orthorhombic BaCuInS3 (space group Cmcm) | ML-DFT (r2SCAN) | effective mass of electrons 0.3 m₀
Ag8HfSe6 (space group Pna21) | ML-DFT (r2SCAN) | effective mass of electrons 0.17 m₀
tetragonal PtGa2SiS6 (space group P4_2/m) | ML-r2SCAN+rVV10 | effective mass of electrons 1.1 m₀
hexagonal La4NS3F3 (space group P6_3mc) | ML-DFT (r2SCAN) | effective mass of electrons 2.6 m₀
triclinic C24H44Cl2O4 (space group P-1) | ML-r2SCAN+rVV10 | effective mass of electrons 9 m₀
orthorhombic KCa9C3N6F15 (space group Cmmm) | ML-DFT (r2SCAN) | effective mass of electrons 1.5 m₀
cubic Na4Mg4As3P3N2O18 (space group P2_13) | ML-DFT (r2SCAN) | effective mass of electrons 0.9 m₀
triclinic ordered Li0.5Na0.5S2O7 (space group P-1) | ML-DFT (r2SCAN) | effective mass of electrons 8 m₀